These calculated values have been blurred a little, so none is exact

When the (Si_{Hf}–Si_{Hf}) defect complex in monoclinic HfO2 (space group P21/c) is calculated with approximate HSE06 hybrid DFT, the binding energy (positive if they attract) (Si_Hf(-1) + Si_Hf(-1) → Si_Hf–Si_Hf(-2)) is 0.6 eV.
We ran approximate HSE06 hybrid DFT on the (Nb_{Zr}–Ga_{Zr}) defect complex in baddeleyite (ZrO2) and found that its binding energy (positive if they attract) (between neutral defects) is 3.44 eV.
When the (Si_{C}–Cl_{C}) defect complex in 4H-SiC is calculated with approximate HSE06 hybrid DFT, the binding energy (positive if they attract) (Cl_C(-1) + Si_C(0) → Cl_C–Si_C(-1)) is -0.38 eV.
We ran approximate r2SCAN meta-GGA on W migration by the vacancy mechanism in TiO2 (space group P42/mnm) (rutile, on Ti's site, paired with a vacancy of Ti, charge -2) and found that its migration barrier (along [0 0 1]) is 2.53 eV.
We ran approximate HSE06 hybrid DFT on the (Y_{Ge}–Si_{Ge}) defect complex in alpha-quartz GeO2 (space group P3121) (remark: Si_Ge–Y_Ge can rearrange into a lower defect; the host may rearrange around Si_Ge–Y_Ge(+2); Y_Ge can rearrange into a lower defect; the host may rearrange around Y_Ge(+2); a lower state of Y_Ge(+2) may be missing) and found that its binding energy (positive if they attract) (Fermi level at the host's own trapped hole's level) is -0.13 eV.
When Zn migration by the vacancy mechanism in GaAs (space group F-43m) (zinc-blende, on Ga's site, paired with a vacancy of Ga, charge -4) is calculated with approximate r2SCAN meta-GGA (remark: The guest and the vacancy have formal charges of one sign, so they may repel, and be kept together only by the definition), the migration barrier (in all three dimensions) is 1.78 eV.
When the (P_{Si}–B_{Si}) defect complex in β-Si3N4 (space group P63/m) is calculated with approximate HSE06 hybrid DFT, the transition level above valence band (0/-2) is 4.29 eV.
When the (Sn_{In}–C_{O}) defect complex in bixbyite In2O3 (space group Ia-3) is calculated with approximate HSE06 hybrid DFT (remark: C_O–Sn_In(+5) may not be converged; the host may rearrange around C_O(+4)), the binding energy (positive if they attract) (C_O(+4) + Sn_In(+1) → C_O–Sn_In(+5)) is -0.73 eV.
We ran approximate HSE06 hybrid DFT on the (N_{O}–F_{O}) defect complex in monoclinic Ga2O3 and found that its transition level above valence band (+2/+1) is 1.91 eV.
We ran approximate HSE06 hybrid DFT on the (Ge_{La}–Al_{La}) defect complex in hexagonal La2O3 and found that its binding energy (positive if they attract) (between neutral defects) is -0.18 eV.
We ran approximate HSE06 hybrid DFT on the (Ti_{Hf}–F_{O}) defect complex in hafnon (HfSiO4) and found that its transition level above valence band (0/-1) is 6.23 eV.
We ran approximate HSE06 hybrid DFT on the (C_{O}–C_{O}) defect complex in alpha-Al2O3 (space group R-3c) (remark: a level of C_O–C_O may be missing) and found that its binding energy (positive if they attract) (C_O(-1) + C_O(0) → C_O–C_O(-1)) is 2.43 eV.
We ran approximate HSE06 hybrid DFT on the (Mg_{B}–Be_{B}) defect complex in h-BN (space group P63/mmc) (remark: the host may rearrange around Be_B–Mg_B(+1)) and found that its binding energy (positive if they attract) (Be_B(0) + Mg_B(+1) → Be_B–Mg_B(+1)) is 0.73 eV.
We ran approximate HSE06 hybrid DFT on the (N_{O}–Mg_{Al}) defect complex in rhombohedral perovskite AlLaO3 (remark: Mg_Al–N_O(0) is lower with its parts further apart) and found that its binding energy (positive if they attract) (between neutral defects) is 1.69 eV.
We ran approximate HSE06 hybrid DFT on the (Ta_{Hf}–F_{O}) defect complex in monoclinic ZrHfO4 (space group Pc) (long-range-ordered alloy) (remark: some electrons of Ta_Hf(-3) may be the host's own) and found that its binding energy (positive if they attract) (F_O(+1) + Ta_Hf(-3) → F_O–Ta_Hf(-2)) is 0.22 eV.
When F on O's site next to Na on Sn's site in α-SnO (space group P4/nmm) is calculated with approximate HSE06 hybrid DFT, the binding energy (positive if they attract) (Fermi level at the conduction band's bottom) is 0.25 eV.
We ran approximate HSE06 hybrid DFT on the (Be_{C}–Al_{C}) defect complex in diamond (C) and found that its binding energy (positive if they attract) (between neutral defects) is 5.17 eV.
We ran approximate HSE06 hybrid DFT on Pt on Si's site next to interstitial C in diamond cubic Si (space group Fd-3m) (remark: Pt_Si–C_i(0) can rearrange into a lower defect; the host may rearrange around Pt_Si–C_i(0); Pt_Si–C_i can rearrange into a lower defect) and found that its transition level above valence band (+1/0) is 0.37 eV.
When N on O's site next to interstitial H in MgO (space group Fm-3m) is calculated with approximate HSE06 hybrid DFT, the binding energy (positive if they attract) (between neutral defects) is 5.59 eV.